Estimates, from a fitted model

Worth remembering: CuHgInS3 has an ML-estimated shear modulus of 24.1 gigapascals. The ML-estimated rigidity of OY2 is generally given as 34 gigapascals. Keep in mind that the ML-estimated shear modulus G of La2Ti0.1002CdCo1.5698 is 18 GPa. C3Dy2Mo2 possesses an ML-estimated modulus of rigidity of 81 GPa.